Machine-learning estimates, not calculations

Compound, Theory, Remark, Interface separation energy [J m⁻²]
La(0001) [P63/mmc]/Ta2Ni(110) [I4/mcm] interface, ML-estimated r2SCAN+rVV10, -, 3.31
HoTl(110) [Pm-3m]/CaTiO3(010) [Pnma] interface, ML-estimated r2SCAN+rVV10, this method failed a lab check: work of separation, 2.31
Co2MnSi(111) [Fm-3m]/Na(110) [Im-3m] interface, ML-estimated r2SCAN+rVV10, -, 1.61
P21/c Co2Al9(101) on Pnma CuSbS2(001), ML-estimated r2SCAN+rVV10, this method failed a lab check: work of separation, 1.66